formula	symmetry	method	hole mass [m_e]
CdH$_{4}$V$_{2}$O$_{4}$	Ccce	ML-r²SCAN+rVV10	5
MgAg$_{2}$SiTe$_{4}$	I$\bar{4}$2m	ML-r²SCAN+rVV10	0.6
Ni$_{6}$InAl$_{3}$Lu$_{2}$O$_{15}$	C2/m	ML-r²SCAN+U	3.1
PuBr3F	P-1	ML-r²SCAN+rVV10	3
HfZr2TiO8	P-1	ML-r²SCAN	2.3
AgNa$_{4}$Br$_{5}$	I4	ML-r²SCAN+rVV10	2.1
V$_{2}$KHS$_{6}$	C2/c	ML-r²SCAN+rVV10	2.3
RbSb$_{2}$C$_{2}$O$_{4}$F$_{5}$	P2$_{1}$2$_{1}$2$_{1}$	ML-r²SCAN	2.9